Approximate values from a learned model for real and hypothetical materials

ML-r²SCAN predicts that PrRh₂Si₂ (space group I4/mmm) has a plasma frequency of 4.22 eV.
ML-r²SCAN gives BaSc₃(GdO₃)₄ (space group Pmma) a plasma frequency of 0.94 eV.
ML-r²SCAN predicts that ScTa₃Nb₆W₄ (space group I4mm) has a plasma frequency of 5.35 eV.
ML-r²SCAN+rVV10 predicts that Sc5ZrSb6 (space group C2/m) has a plasma frequency of 3.22 eV.
ML-r²SCAN gives TbPdCu₄ (space group P6̄m2) a plasma frequency of 4.99 eV.
ML-r²SCAN gives Ni₅Fe₂Sb (space group C2/c) a plasma frequency of 3.84 eV.
ML-r²SCAN gives Hf₂Ga₂N (space group P6₃/mmc) a plasma frequency of 4.14 eV.
ML-r²SCAN gives Mg₂₀Zr₄Zn₄TcGe₃ (space group I4/mmm) a plasma frequency of 2.62 eV.
ML-r²SCAN predicts that Ca₂Sc₃N₄ (space group R3̄m) has a plasma frequency of 1.92 eV.
ML-r²SCAN gives SrLaMg₂CrRuPt₃ (space group R3m) a plasma frequency of 2.56 eV.
ML-r²SCAN gives Sr₂NiPd₂ (space group Immm) a plasma frequency of 2.92 eV.
ML-r²SCAN predicts that TaVMn2 (space group Pmma) has a plasma frequency of 4.32 eV.
ML-r²SCAN predicts that La₂₃AlCo₇Si (space group Cmcm) has a plasma frequency of 1.69 eV.
ML-r²SCAN predicts that BaTa3Zn2 (space group P6/mmm) has a plasma frequency of 3.68 eV.
ML-r²SCAN predicts that Sr₄ZnSi₂GePt₁₂ (space group P3̄1m) has a plasma frequency of 3.10 eV.
ML-r²SCAN gives NbRh₅Zn₄ (space group P4/mmm) a plasma frequency of 4.73 eV.